Estimated by a model fitted to DFT

Q: What does surrogate HSE06 hybrid DFT give for C-site Ti adjacent to Si-site P (Ti<sub>C</sub>–P<sub>Si</sub>) in 4H-SiC (remark: shallow levels aren't counted)?
A: The (2+/+) double donor level above the valence band is 0.33 eV.

Q: What does ML-HSE06 hybrid DFT give for Mo-site Si adjacent to a S-on-Mo antisite (Si<sub>Mo</sub>–S<sub>Mo</sub>) in molybdenite (MoS<sub>2</sub>) in P6<sub>3</sub>/mmc (remark: shallow levels aren't counted)?
A: The (−/2−) double acceptor level above the valence band is 0.89 eV.

Task: estimate the ML-predicted HSE06 hybrid DFT result for Hf-site Si adjacent to Hf-site Na (Si<sub>Hf</sub>–Na<sub>Hf</sub>) in HfO<sub>2</sub> in Pca2<sub>1</sub> (remark: shallow levels aren't counted).
Answer: (0/−) acceptor level above the valence band 1.03 eV

Task: estimate the surrogate HSE06 hybrid DFT result for O-site Se adjacent to O-site C (Se<sub>O</sub>–C<sub>O</sub>) in rutile SnO<sub>2</sub> (remark: shallow levels aren't counted).
Answer: (6+/4+) transition level above the valence band 1.19 eV

Task: estimate the estimated HSE06 hybrid DFT result for N-site I adjacent to Ga-site B (I<sub>N</sub>–B<sub>Ga</sub>) in alpha-GaN (remark: shallow levels aren't counted).
Answer: (2+/0) transition level above the valence band 2.82 eV

Q: What does ML-HSE06 hybrid DFT give for Ga-site Ta adjacent to Ga-site Re (Ta<sub>Ga</sub>–Re<sub>Ga</sub>) in cubic GaP (remark: shallow levels aren't counted)?
A: The (3+/2+) triple donor level above the valence band is 0.15 eV.

Q: What does surrogate HSE06 hybrid DFT give for Ni at an interstitial site adjacent to a substitutional O impurity (Ni<sub>i</sub>–O<sub>Si</sub>) in diamond cubic Si in Fd-3m (remark: shallow levels aren't counted)?
A: The (+/0) donor level above the valence band is 0.33 eV.

Task: estimate the ML-predicted HSE06 hybrid DFT result for a native C interstitial adjacent to a substitutional O impurity (C<sub>i</sub>–O<sub>C</sub>) in diamond (C) (remark: shallow levels aren't counted).
Answer: (2+/+) double donor level above the valence band 0.31 eV

Task: estimate the ML-HSE06 hybrid DFT result for N at an interstitial site adjacent to Mg-site B (N<sub>i</sub>–B<sub>Mg</sub>) in MgO in Fm-3m (remark: shallow levels aren't counted).
Answer: (2+/+) double donor level above the valence band 2.19 eV

Task: estimate the estimated HSE06 hybrid DFT result for a vacancy of O next to interstitial Cl in wurtzite BeO in P63mc (remark: shallow levels aren't counted).
Answer: (−/3−) transition level above the valence band 8.39 eV

Q: What does estimated HSE06 hybrid DFT give for a vacant N site adjacent to Si-site La (Va<sub>N</sub>–La<sub>Si</sub>) in Si<sub>2</sub>N<sub>2</sub>O in Cmc2<sub>1</sub> (remark: shallow levels aren't counted)?
A: The (0/−) acceptor level above the valence band is 4.15 eV.

Task: estimate the ML-estimated HSE06 hybrid DFT result for Li at an interstitial site adjacent to Si-site As (Li<sub>i</sub>–As<sub>Si</sub>) in α-quartz SiO<sub>2</sub> (remark: shallow levels aren't counted).
Answer: (2+/+) double donor level above the valence band 2.83 eV

Task: estimate the estimated HSE06 hybrid DFT result for N at an interstitial site adjacent to a substitutional vanadium impurity in Ge-I (remark: shallow levels aren't counted).
Answer: (0/−) acceptor level above the valence band 0.67 eV

Task: estimate the ML-predicted HSE06 hybrid DFT result for K at an interstitial site adjacent to Al-site Sc (K<sub>i</sub>–Sc<sub>Al</sub>) in wurtzite AlN in P6<sub>3</sub>mc (remark: shallow levels aren't counted).
Answer: (+/−) transition level above the valence band 5.24 eV

Q: What does estimated HSE06 hybrid DFT give for Co at an interstitial site adjacent to O-site N (Co<sub>i</sub>–N<sub>O</sub>) in anatase (TiO<sub>2</sub>) (remark: shallow levels aren't counted)?
A: The (+/0) donor level above the valence band is 2.89 eV.

Task: estimate the estimated HSE06 hybrid DFT result for F at an interstitial site adjacent to O-site N (F<sub>i</sub>–N<sub>O</sub>) in argutite (GeO<sub>2</sub>) (remark: shallow levels aren't counted).
Answer: (+/0) donor level above the valence band 1.17 eV

Q: What does ML-estimated HSE06 hybrid DFT give for H at an interstitial site adjacent to Al-site Y (H<sub>i</sub>–Y<sub>Al</sub>) in α-Al<sub>2</sub>O<sub>3</sub> in R-3c (remark: shallow levels aren't counted)?
A: The (+/−) transition level above the valence band is 5.42 eV.

Q: What does estimated HSE06 hybrid DFT give for C on Sn's site next to interstitial F in α-SnO in P4/nmm (remark: shallow levels aren't counted)?
A: The (+/0) donor level above the valence band is 0.51 eV.

Task: estimate the ML-HSE06 hybrid DFT result for O-site P adjacent to In-site Na (P<sub>O</sub>–Na<sub>In</sub>) in ZnGaInO<sub>4</sub> in P2/m (modeled as an ordered alloy) (remark: shallow levels aren't counted).
Answer: (3+/+) transition level above the valence band 1.65 eV

Task: estimate the ML-estimated HSE06 hybrid DFT result for B on Zr's site next to B on Zr's site in monoclinic ZrO2 in P21/c (remark: shallow levels aren't counted).
Answer: (2−/4−) transition level above the valence band 4.99 eV

Task: estimate the ML-HSE06 hybrid DFT result for Hf-site Sb adjacent to Hf-site Fe (Sb<sub>Hf</sub>–Fe<sub>Hf</sub>) in ordered Hf<sub>0.5</sub>Zr<sub>0.5</sub>O<sub>2</sub> in Pc (modeled as an ordered alloy) (remark: shallow levels aren't counted).
Answer: (3−/4−) transition level above the valence band 5.4 eV

Q: What does ML-HSE06 hybrid DFT give for N on O's site next to interstitial Li in ceria (CeO2) in Fm-3m (remark: shallow levels aren't counted)?
A: The (5+/4+) transition level above the valence band is 1.42 eV.

Task: estimate the surrogate HSE06 hybrid DFT result for B on N's site next to Cu on B's site in h-BN (remark: shallow levels aren't counted).
Answer: (+/0) donor level above the valence band 1.5 eV

Task: estimate the estimated HSE06 hybrid DFT result for Be on Y's site next to Sc on Y's site in cubic Y2O3 in Ia-3 (remark: shallow levels aren't counted).
Answer: (0/−) acceptor level above the valence band 1.3 eV

Q: What does ML-estimated HSE06 hybrid DFT give for Sc-site Sb adjacent to O-site As (Sb<sub>Sc</sub>–As<sub>O</sub>) in C-type Sc<sub>2</sub>O<sub>3</sub> (remark: shallow levels aren't counted)?
A: The (−/3−) transition level above the valence band is 5.37 eV.

Q: What does ML-HSE06 hybrid DFT give for O-site S adjacent to Al-site Mo (S<sub>O</sub>–Mo<sub>Al</sub>) in rhombohedral AlLaO<sub>3</sub> in R-3c (remark: shallow levels aren't counted)?
A: The (+/0) donor level above the valence band is 3.95 eV.

Task: estimate the ML-predicted HSE06 hybrid DFT result for Cu at an interstitial site adjacent to Co at an interstitial site (Cu<sub>i</sub>–Co<sub>i</sub>) in c-In<sub>2</sub>O<sub>3</sub> (remark: shallow levels aren't counted).
Answer: (4+/3+) transition level above the valence band 0.82 eV

Q: What does estimated HSE06 hybrid DFT give for Fe on Ga's site next to Y on Ga's site in β-Ga2O3 in C2/m (remark: shallow levels aren't counted)?
A: The (+/0) donor level above the valence band is 0.78 eV.

Q: What does ML-estimated HSE06 hybrid DFT give for C on O's site next to Y on Si's site in HfSiO4 in I41/amd (remark: shallow levels aren't counted)?
A: The (−/2−) double acceptor level above the valence band is 4.61 eV.

Q: What does ML-HSE06 hybrid DFT give for Si-site Zn adjacent to Si-site Mg (Zn<sub>Si</sub>–Mg<sub>Si</sub>) in beta-Si<sub>3</sub>N<sub>4</sub> (remark: shallow levels aren't counted)?
A: The (−/2−) double acceptor level above the valence band is 1.33 eV.

Task: estimate the ML-HSE06 hybrid DFT result for W-site Zr adjacent to S-site Se (Zr<sub>W</sub>–Se<sub>S</sub>) in tungstenite (WS<sub>2</sub>) in P6<sub>3</sub>/mmc (remark: shallow levels aren't counted).
Answer: (0/−) acceptor level above the valence band 0.17 eV

Q: What does ML-estimated HSE06 hybrid DFT give for Zn-site Y adjacent to O-site N (Y<sub>Zn</sub>–N<sub>O</sub>) in wurtzite ZnO in P6<sub>3</sub>mc (remark: shallow levels aren't counted)?
A: The (4+/+) transition level above the valence band is 0 eV.